Estimates, from a fitted model

Columns: ML-estimated Debye temperature [kelvins]; ML-estimated average atomic volume [Å³]
AlCoSe: 360, 15.87
CePt₃: 230, 17.79
NdSrPO (P4/nmm, #129): 330, 22.0
FeOBr: 230, 18.41
LaCoSi₃: 460, 16.92
F2: 160, 15.15
Sc4Ge4Ni2In: 380, 17.33
Na₃Sr₂MgSb₃: 240, 30.1